{"compound": "Sb2SO2", "space_group": "R3m", "method": "ML-r2SCAN+rVV10", "electron DOS effective mass [mₑ]": 0.99}
{"compound": "KH2PO4", "space_group": "I-42d", "method": "ML-r²SCAN", "electron DOS effective mass [mₑ]": 0.49}
{"compound": "ZnInGa2AsS4", "space_group": "P1", "method": "ML-r2SCAN+rVV10", "electron DOS effective mass [mₑ]": 0.195}
{"compound": "Cs2NaInCl6", "space_group": "R-3m", "method": "ML-r2SCAN+rVV10", "electron DOS effective mass [mₑ]": 0.63}
{"compound": "SrPtV2O8", "space_group": "P-3m1", "method": "ML-r²SCAN", "electron DOS effective mass [mₑ]": 7.9}
{"compound": "Al2AgAuSe4", "space_group": "P-1", "method": "ML-r2SCAN+rVV10", "electron DOS effective mass [mₑ]": 0.40}
{"compound": "RbMgAuSe2", "space_group": "Cmme", "method": "ML-r2SCAN+rVV10", "electron DOS effective mass [mₑ]": 0.55}
{"compound": "KBiSb2S7", "space_group": "C2", "method": "ML-r2SCAN+rVV10", "electron DOS effective mass [mₑ]": 1.26}
{"compound": "BaZrS3", "space_group": "Pm-3m", "method": "ML-r2SCAN+rVV10", "electron DOS effective mass [mₑ]": 0.97}
{"compound": "Ra2Mg3TeSeO7", "space_group": "P1", "method": "ML-r²SCAN", "electron DOS effective mass [mₑ]": 0.44}
{"compound": "BiCrO4F", "space_group": "C2/m", "method": "ML-r²SCAN", "electron DOS effective mass [mₑ]": 4.3}
{"compound": "K2Pt(BrO3)6", "space_group": "R-3", "method": "ML-r²SCAN", "electron DOS effective mass [mₑ]": 18.1}
{"compound": "LiAl2O2N", "space_group": "Cmc21", "method": "ML-r2SCAN+rVV10", "electron DOS effective mass [mₑ]": 0.42}
{"compound": "LuCd2AsO6", "space_group": "R3", "method": "ML-r²SCAN", "electron DOS effective mass [mₑ]": 0.30}
{"compound": "C10H12BrPO4", "space_group": "P-1", "method": "ML-r2SCAN+rVV10", "electron DOS effective mass [mₑ]": 7.1}
{"compound": "K6SeS2", "space_group": "Immm", "method": "ML-r²SCAN", "electron DOS effective mass [mₑ]": 0.40}
{"compound": "Na2SnNpSe4", "space_group": "P2/m", "method": "ML-r2SCAN+rVV10", "electron DOS effective mass [mₑ]": 9.3}
{"compound": "BaCa2AsN", "space_group": "P4/mmm", "method": "ML-r²SCAN", "electron DOS effective mass [mₑ]": 0.32}
{"compound": "Cs2Sn2ICl5", "space_group": "Amm2", "method": "ML-r2SCAN+rVV10", "electron DOS effective mass [mₑ]": 0.64}
{"compound": "NaBa4U3O12", "space_group": "Im-3m", "method": "ML-r2SCAN+U", "electron DOS effective mass [mₑ]": 9.3}
{"compound": "Hf6Ag2Pb4O21", "space_group": "Cm", "method": "ML-r²SCAN", "electron DOS effective mass [mₑ]": 0.44}
{"compound": "YAl3Zn3S9", "space_group": "Imm2", "method": "ML-r²SCAN", "electron DOS effective mass [mₑ]": 0.58}
{"compound": "PaS2I", "space_group": "Pmmn", "method": "ML-r2SCAN+rVV10", "electron DOS effective mass [mₑ]": 10.4}
{"compound": "Sr3GeO4", "space_group": "C2/c", "method": "ML-r2SCAN+U", "electron DOS effective mass [mₑ]": 2.06}